{"formula": "rubidium hexachloropalladate (Rb2PdCl6)", "sg": "#225", "case": "(1 1 0) slab, from the bulk band edges", "xc": "ML-HSE06", "ionization potential [eV]": 8.26}
{"formula": "Mg3GaC", "sg": "#221", "xc": "ML-HSE06", "heat of formation [eV atom⁻¹]": 0.07}
{"formula": "Ti70Si9B21 metallic glass", "xc": "ML-r2SCAN", "remark": "a learned potential made the glass", "formation energy E_f [eV atom⁻¹]": -0.30}
{"formula": "Ca3HCl5(0001)", "sg": "#164", "xc": "ML-r2SCAN+rVV10", "ionization potential [eV]": 7.67}
{"formula": "TlCrPd12Se4", "sg": "#8", "xc": "ML-r2SCAN+rVV10", "remark": "without LO-TO splitting", "ω_max(Γ) [cm-1]": 245}
{"formula": "a-ZrO2 with a crystalline Be metal gate", "xc": "ML-r2SCAN", "remark": "a learned potential made the glass; this method failed a lab check", "EWF [eV]": 3.92}
{"formula": "amorphous 63.9Sc2O3·19.7TiO2·16.4HfO2", "xc": "ML-r2SCAN+rVV10", "remark": "a learned potential made the glass", "Young's modulus (Y) [GPa]": 140}
{"formula": "Hf11VTe8Se4(3 1 2)", "sg": "#121", "xc": "ML-r2SCAN", "surface energy per unit area [J/m²]": 0.78}
{"formula": "GaN", "sg": "P63mc", "case": "Ni on Ga's site", "xc": "ML-DD-RSH-CAM", "remark": "further charges may be stable", "(0/−) level relative to the valence band maximum [eV]": 1.91}
{"formula": "NiAl(110) on LiYF4(101) (scheelite structure)", "xc": "ML-r2SCAN+rVV10 with HSE06 band edges", "Schottky barrier height for electrons [eV]": 3.80}
{"formula": "Zn0.75Mg0.25O–In0.1875Al0.6875Ga0.125N heterointerface, pseudomorphic on GaN(0001)", "xc": "ML-HSE06 with spin–orbit coupling", "remark": "this method failed a lab check", "conduction-band offset (In0.1875Al0.6875Ga0.125N minus Mg0.25Zn0.75O) [eV]": 0.25}
{"formula": "Mg2Au3Zn4", "sg": "#12", "xc": "ML-r2SCAN", "shear modulus [GPa]": 27.9}
{"formula": "ZnCo2Se4", "sg": "P21", "case": "neutral Se vacancy, Se-rich", "xc": "ML-r2SCAN+rVV10", "ΔEf [eV]": 2.35}
{"formula": "ZnSiAs2(110) [I-42d] deposited on InSe(0001) [P6_3/mmc]", "xc": "ML-r2SCAN+rVV10 with HSE06 band edges", "valence-band offset (ZnSiAs2 minus InSe) [eV]": 0.32}
{"formula": "neodymium dititanate (Nd2Ti2O7)", "sg": "#227", "case": "(1 1 0) slab, from the bulk band edges", "xc": "ML-r2SCAN+U", "remark": "4f levels left out", "ionization potential [eV]": 6.00}
{"formula": "CdHfCl6", "sg": "#163", "xc": "ML-HSE06", "estimated band-gap energy [eV]": 5.15}